# Machine-learning estimates for possibly hypothetical materials

We ran ML-r²SCAN on B2 O5 Sn2 in P-1, #2 and found that its elastic anisotropy index Aᵁ is 2.9.